Within ML-r²SCAN, IrNiSc₂ (space group Fm3̄m) is found to have a plasma frequency of 5.46 eV.